Formula & Symmetry & System & Theory & Remark & Result \\
\hline
BaY₂TiO₆ & C2/m & Ba vacancy hopping, ion charge: 2, path: the easiest & ML-HSE06 on a learned potential's paths & - & migration energy 1.4 eV \\
Fe₉Al₃Se₁₆(001) slab & P4̄m2 & - & ML-r2SCAN & - & E_surf 0.3 J/m² \\
TlAl₂Sb₃ & Cc & Sb-on-Al antisite & ML-r2SCAN+rVV10 with HSE06 band edges & further charges may be stable & (0/1−) defect level above the top of the valence band 1.2 eV \\
AuZn₂Ge₂(103) slab & I4/mmm & - & ML-r2SCAN & - & work function 4.5 eV \\